Output of a DFT surrogate for real and hypothetical materials (not simulated directly)

formula	symmetry	method	result
ScIr$_{3}$B$_{4}$	P6$_{3}$/m, #176	ML-r2SCAN	σ$_{abs}$/V for a small spherical nanoparticle in water at λ = 400–700 nm 8.7 μm²/μm³
PtP$_{2}$(100) [Pa$\bar{3}$] on LiO(10$\bar{1}$0) [P6$_{3}$/mmc]	-	ML-r2SCAN+rVV10 with HSE06 band edges	conduction band lineup (PtP$_{2}$ measured from LiO) -1.7 eV
CaRh2PdGa4	R-3m	ML-r2SCAN	reflectance at 650 nm 60 %
Tb$_{3}$GaCo$_{2}$	P$\bar{3}$m1, #164	ML-r2SCAN	second-order elastic constant C$_{11}$ 137 GPa
Tl$_{3}$YbV$_{2}$O$_{8}$	P$\bar{3}$m1, #164	ML-r2SCAN	conduction-band effective mass parallel to the ab plane 24 m₀
ZrAg$_{6}$Ge$_{2}$	P$\bar{3}$m1, #164	ML-r2SCAN	reflectance at 450 nm 55 %
C$_{10}$Na$_{6}$CuN$_{4}$NiS$_{4}$	P4$_{2}$/mmc, #131	ML-r2SCAN+rVV10	transverse wave speed c$_{T}$ 2.5 km/s
BaCuSnAs$_{2}$	C2/m, #12	ML-r2SCAN+rVV10	Debye temperature (Θ$_{D}$) 217 K
Li$_{6}$In$_{3}$Au$_{5}$S$_{10}$	R$\bar{3}$, #148	ML-r2SCAN and r2SCAN+rVV10	linear birefringence 0.15
AgZr$_{2}$S$_{4}$	Fd$\bar{3}$m, #227	ML-r2SCAN	reflection dip wavelength λ$_{dip}$ 545 nm
LaNi$_{2}$Y$_{3}$	P6/mmm, #191	ML-r2SCAN	energy of the lowest-lying plasmon 12 eV
Sr$_{3}$Ag$_{2}$Sc$_{2}$O$_{5}$Te$_{2}$	I4/mmm, #139	ML-r2SCAN	transverse wave speed c$_{T}$ 2.7 km/s